Approximate values: calculated results with some random noise added.

For a R$\bar{3}$m Ca$_2$AsI(0001)/F$\bar{4}$3m AlSb(111)B heterostructure, the conduction band offset E$_c$(Ca$_2$AsI) − E$_c$(AlSb) at the approximate r2SCAN+rVV10 with HSE06 band edges level of theory is about 0.85 eV.
Density functional theory with approximate r2SCAN+rVV10 with HSE06 band edges puts the conduction band offset E$_c$(Sc$_4$C$_3$) − E$_c$(BiOF) for an I$\bar{4}$3d Sc$_4$C$_3$(100)/P4/nmm BiOF(001) heterostructure at about -0.6 eV.
Property: conduction band offset E$_c$(KO) − E$_c$(SiO$_2$); system: a Cmce KO(111)/P3$_2$21 SiO$_2$(10$\bar{1}$0) heterostructure; approximate r2SCAN+rVV10 with HSE06 band edges value: about 0.69 eV.
According to approximate r2SCAN+rVV10 with HSE06 band edges, the conduction band offset E$_c$(RbHoO$_2$) − E$_c$(CaZnF$_4$) for a R$\bar{3}$m RbHoO$_2$(10$\bar{1}$4)/I4$_1$/a CaZnF$_4$(112) heterostructure (remark: 4f levels left out) equals 0.39 eV.
With exchange and correlation described by approximate r2SCAN+rVV10 with HSE06 band edges, the conduction band offset E$_c$(CaS) − E$_c$(Sb$_2$Se$_3$) for a Fm$\bar{3}$m CaS(100)/Pnma Sb$_2$Se$_3$(100) heterostructure is 1.0 eV.
For the conduction band offset E$_c$(CdS) − E$_c$(Ca$_4$As$_2$O) of a P6$_3$mc CdS(10$\bar{1}$0)/I4/mmm Ca$_4$As$_2$O(101) heterostructure, approximate r2SCAN+rVV10 with HSE06 band edges yields -0.84 eV.
Q: What is the approximate r2SCAN+rVV10 with HSE06 band edges conduction band offset E$_c$(ZnTe) − E$_c$(CoF$_2$) for F-43m ZnTe(110) on P42/mnm CoF2(110)? A: -0.76 eV.
Evaluating the conduction band offset E$_c$(HfO$_2$) − E$_c$(ZnTe) for a Fm$\bar{3}$m HfO$_2$(110)/F$\bar{4}$3m ZnTe(110) heterostructure with approximate r2SCAN+rVV10 with HSE06 band edges gives 0.8 eV.
Going by approximate r2SCAN+rVV10 with HSE06 band edges, the conduction band offset E$_c$(GaAs) − E$_c$(Na$_2$HgO$_2$) for a F$\bar{4}$3m GaAs(110)/I4/mmm Na$_2$HgO$_2$(110) heterostructure should be 1.2 eV.
Approximate r2SCAN+rVV10 with HSE06 band edges puts the conduction band offset E$_c$(SiO$_2$) − E$_c$(ZnS) for an I$\bar{4}$2d SiO$_2$(110)/P6$_3$mc ZnS(0001)A [4H polytype] heterostructure at about 2.05 eV.
The approximate r2SCAN+rVV10 with HSE06 band edges prediction for the conduction band offset E$_c$(CaAgP) − E$_c$(SrZnO$_2$) of P-62m CaAgP(10-10) on Pnma SrZnO2(101) is about -1.05 eV.
Within the approximate r2SCAN+rVV10 with HSE06 band edges approximation, the conduction band offset E$_c$(BaMg$_2$Sb$_2$) − E$_c$(SiO$_2$) for a P$\bar{3}$m1 BaMg$_2$Sb$_2$(0001)/P3$_2$21 SiO$_2$(01$\bar{1}$1) heterostructure takes the value about -1.64 eV.
Checked the approximate r2SCAN+rVV10 with HSE06 band edges conduction band offset E$_c$(Ga$_2$O$_3$) − E$_c$(K$_2$HgO$_2$) for R-3c Ga2O3(01-12) on I4/mmm K2HgO2(101) and got 1.5 eV.
Note that the approximate r2SCAN+rVV10 with HSE06 band edges conduction band offset E$_c$(KrF$_2$) − E$_c$(CdGeAs$_2$) for I4/mmm KrF2(112) on I-42d CdGeAs2(110) is 0.61 eV.
At the approximate r2SCAN+rVV10 with HSE06 band edges level, the conduction band offset E$_c$(C) − E$_c$(Ga$_2$O$_3$) for Fd-3m C(111) on R-3c Ga2O3(0001) is about 0.48 eV.
For the conduction band offset E$_c$(SrZn$_2$As$_2$) − E$_c$(MoS$_2$) for P-3m1 SrZn2As2(0001) on P63/mmc MoS2(0001), the approximate r2SCAN+rVV10 with HSE06 band edges value is 0.76 eV.
